Task: estimate the ML-r²SCAN+rVV10 result for Ba8AuP5 (I-4, No. 82).
Answer: E_CB2 − E_CB1 0.08 eV

Task: estimate the ML-r²SCAN+rVV10 result for C10H4F2 (P2_1/c, No. 14).
Answer: E_CB2 − E_CB1 0.00 eV

Task: estimate the ML-r²SCAN+rVV10 result for C9H11BrN2O (P-1, No. 2).
Answer: E_CB2 − E_CB1 0.06 eV

Task: estimate the ML-r²SCAN+rVV10 result for Ge23H15NO (P-1, No. 2).
Answer: E_CB2 − E_CB1 0.13 eV

Task: estimate the ML-r2SCAN result for CsLaGeO4 (R-3, No. 148).
Answer: E_CB2 − E_CB1 0.61 eV

Task: estimate the ML-r2SCAN result for KZr2(PO4)3 (R-3c, No. 167).
Answer: E_CB2 − E_CB1 0.00 eV

Q: What does ML-r2SCAN give for AgTaWO6 (R3, No. 146)?
A: The E_CB2 − E_CB1 is 0.18 eV.

Task: estimate the ML-r2SCAN result for LaPtSeS (P21/c).
Answer: E_CB2 − E_CB1 0.12 eV

Task: estimate the ML-r²SCAN+rVV10 result for K2Cu2NpSe4 (C2/m, No. 12).
Answer: E_CB2 − E_CB1 0.16 eV

Task: estimate the ML-r2SCAN result for Hf7V8IrO36 (Pm, No. 6).
Answer: E_CB2 − E_CB1 1.08 eV

Task: estimate the ML-r²SCAN+rVV10 result for KS3 (P-1, No. 2).
Answer: E_CB2 − E_CB1 0.34 eV

Task: estimate the ML-r²SCAN+rVV10 result for Si12H10P2O2 (P2_1, No. 4).
Answer: E_CB2 − E_CB1 0.02 eV

Q: What does ML-r2SCAN give for CsNbO3 (Pm-3m)?
A: The E_CB2 − E_CB1 is 0.05 eV.

Task: estimate the ML-r²SCAN+rVV10 result for C28H36O2S4Ge2 (P-1, No. 2).
Answer: E_CB2 − E_CB1 0.17 eV

Q: What does ML-r2SCAN give for LiBC4N4 (Fd-3m, No. 227)?
A: The E_CB2 − E_CB1 is 0.00 eV.

Q: What does ML-r²SCAN+rVV10 give for CaSiN2 (I-42d, No. 122)?
A: The E_CB2 − E_CB1 is 0.26 eV.

Task: estimate the ML-r²SCAN+rVV10 result for Cs4Na3Pa3Ge2Se13 (C2/c, No. 15).
Answer: E_CB2 − E_CB1 0.02 eV

Task: estimate the ML-r2SCAN result for Sr3TiSi2O9 (P1, No. 1).
Answer: E_CB2 − E_CB1 0.10 eV

Q: What does ML-r2SCAN give for Cs2Zr3GeP2O14 (P-1, No. 2)?
A: The E_CB2 − E_CB1 is 0.09 eV.

Task: estimate the ML-r2SCAN result for LuY2Ga3O9 (P6_3cm, No. 185).
Answer: E_CB2 − E_CB1 0.76 eV

Task: estimate the ML-r2SCAN result for HfMo2O8 (C2/c).
Answer: E_CB2 − E_CB1 0.07 eV

Q: What does ML-r²SCAN+rVV10 give for La(H2PO2)3·H2O (P-1, No. 2)?
A: The E_CB2 − E_CB1 is 0.01 eV.

Task: estimate the ML-r²SCAN+rVV10 result for RbAgThSe3 (Cmcm, No. 63).
Answer: E_CB2 − E_CB1 0.06 eV

Task: estimate the ML-r²SCAN+rVV10 result for RbCl2 (I4/mmm, No. 139).
Answer: E_CB2 − E_CB1 2.90 eV